"Gd₃S₁₂Y₅","ML-estimated refractive index n","2.6"
The ML-estimated refractive index of As₂CaCd₂H₄O₁₀ has a value of 1.69.